Task: estimate the ML-DFT-r2SCAN result for V6Ga2B (P-62m).
Answer: inverse volume compressibility 162 GPa

Q: What does ML-DFT-HSE06 give for SrYZrTaO4N2 (Pc)?
A: The magnetic moment per atom is 0.00 μ_B/atom.

Q: What does ML-DFT-r2SCAN give for the Sc-Al-In compound Sc5AlIn4 (P4/mmm)?
A: The interband part of Im ε(ω) at a photon energy of 3 eV is 14.

Task: estimate the ML-r2SCAN+rVV10 result for K6Sn3Au2S (R-3c).
Answer: in-plane (ab) hole effective mass 2.3 mₑ